Properties predicted by machine learning for possibly hypothetical materials (not calculations)

amorphous SiO₂/HfO₂ with a mixed-oxide dipole layer (75% Sm, 25% Ti); ML-r2SCAN meta-GGA (remark: a learned potential made the glass; this method failed a lab check; the HfO2 is largely crystalline); ΔVth: -0.363 V
CaH2P2O7 [C2/c], Th on Ca's site, in the growth that favours it most; ML-r2SCAN with HSE06 band edges (remark: further charges may be stable); energy of defect formation with the Fermi level at the gap centre: 2.18 eV
Bi₃As₅O₁₂ [P1], neutral vacant Bi site (Va_Bi), in the bismuth-rich limit; ML-r2SCAN meta-GGA; formation energy: 3.63 eV
Zr3Al5Zn8Ga3Ag3 [Pmmm]; ML-r2SCAN meta-GGA; ΔEf: -0.25 eV per atom
Ta [Im-3m], dilute Hg solute; ML-r2SCAN meta-GGA; solution energy relative to the elemental solute: 0.75 eV
La₂YCuS₅ [Pnma]; ML-r2SCAN meta-GGA; r2SCAN electronic dielectric constant: 7.67
ε-Cu₁₅Si₄(100) deposited on cubic beryllium sulfide (110); ML-r2SCAN+rVV10 with HSE06 band edges (remark: this method failed a lab check); Ec − EF at the interface: 1.63 eV
junction between silicon and Si₀.₉₃₇₅Ge₀.₀₆₂₅ on a (001) InP substrate; ML-HSE06 + SOC (remark: this method failed a lab check); ΔEc (Si₀.₉₃₇₅Ge₀.₀₆₂₅ relative to Si): 0.03 eV